Values estimated by a neural network for real and hypothetical materials.

Formula & Space group & Method & Electron effective mass along c [m0] \\
\hline
chromium disulfide (CrS₂) & R3m, No. 160 & ML-r²SCAN+rVV10 & 9.1 \\
chalcopyrite silver gallium ditelluride & - & ML-r²SCAN+rVV10 & 0.081 \\
tantalum(V) oxide (Ta₂O₅) & Pmma, No. 51 & ML-r2SCAN meta-GGA & 0.86 \\
Tm2TiMoO8 & Pnnm & ML-r2SCAN meta-GGA & 2.07 \\
Zn2BrI3 & Pmm2 & ML-r²SCAN+rVV10 & 0.32 \\
LaPtSbO₆ & P312, No. 149 & ML-r2SCAN meta-GGA & 3.8 \\
sodium tetrathiotantalate (Na₃TaS₄) & Cc, No. 9 & ML-r²SCAN+rVV10 & 2.03 \\
MgGeAsP & P2/m, No. 10 & ML-r2SCAN meta-GGA & 0.264 \\
C₁₆H₁₄BN₆Pb & P2₁, No. 4 & ML-r²SCAN+rVV10 & 4.8 \\
RbLa₂Cu₃S₅ & Cmcm, No. 63 & ML-r2SCAN meta-GGA & 1.76 \\
Ba4Ge3SeS9O3 & I4 & ML-r²SCAN+rVV10 & 1.07 \\
RaSnOTe & Pnma, No. 62 & ML-r²SCAN+rVV10 & 1.56 \\
AlCd₈CuSe₄S₆ & P2/m, No. 10 & ML-r2SCAN meta-GGA & 0.147 \\
C₁₆H₁₂CoO₆Al₂ & C2/c, No. 15 & ML-r²SCAN+rVV10 & 7.3 \\
RbCsSnBr4 & I4mm & ML-r²SCAN+rVV10 & 7.3 \\
P₁₆H₆O₁₀V₂ & I4₁22, No. 98 & ML-r²SCAN+rVV10 & 3.7 \\